{"compound": "Zn0.6875Cd0.3125Se/Zn0.5625Mg0.4375S0.3125Se0.5Te0.1875 on ZnSe(110)", "method": "ML-HSE06 + spin-orbit coupling", "remark": "this method failed a lab check", "hole barrier from the first layer into the second [eV]": 0.10}
{"compound": "Al0.875Ga0.125P0.8125Sb0.1875/GaAs on Al0.125Ga0.875P(001)", "method": "ML-HSE06 + spin-orbit coupling", "remark": "this method failed a lab check", "hole barrier from the first layer into the second [eV]": -0.48}
{"compound": "In0.125Al0.1875Ga0.6875N/Mg0.125Zn0.875O on GaN(0001)", "method": "ML-HSE06 + spin-orbit coupling", "remark": "this method failed a lab check", "hole barrier from the first layer into the second [eV]": 0.02}
{"compound": "In₀.₁₈₇₅Al₀.₈₁₂₅As₀.₉₃₇₅P₀.₀₆₂₅/AlSb₀.₀₆₂₅As₀.₉₃₇₅ interface, (001) orientation, at the in-plane lattice constant of GaAs", "method": "ML-HSE06 + spin-orbit coupling", "remark": "this method failed a lab check", "hole barrier from the first layer into the second [eV]": -0.02}
{"compound": "In₀.₅₆₂₅Al₀.₁₈₇₅Ga₀.₂₅As/Al₀.₃₇₅Ga₀.₆₂₅As₀.₅₆₂₅Sb₀.₄₃₇₅ interface, (001) orientation, at the in-plane lattice constant of InP", "method": "ML-HSE06 + spin-orbit coupling", "remark": "this method failed a lab check", "hole barrier from the first layer into the second [eV]": -0.30}
{"compound": "Al₀.₈₇₅In₀.₁₂₅As/In₀.₀₆₂₅Al₀.₁₂₅Ga₀.₈₁₂₅As interface, (001) orientation, at the in-plane lattice constant of In₀.₈₇₅Al₀.₁₂₅P", "method": "ML-HSE06 + spin-orbit coupling", "remark": "this method failed a lab check", "hole barrier from the first layer into the second [eV]": -0.45}
{"compound": "In0.9375Ga0.0625P/GaAs on Si(001)", "method": "ML-HSE06 + spin-orbit coupling", "remark": "this method failed a lab check", "hole barrier from the first layer into the second [eV]": -0.29}
{"compound": "In₀.₁₂₅Al₀.₈₁₂₅Ga₀.₀₆₂₅Sb/Hg₀.₆₂₅Cd₀.₃₇₅S₀.₂₅Se₀.₇₅ interface, (110) orientation, at the in-plane lattice constant of GaSb", "method": "ML-HSE06 + spin-orbit coupling", "remark": "this method failed a lab check", "hole barrier from the first layer into the second [eV]": 0.81}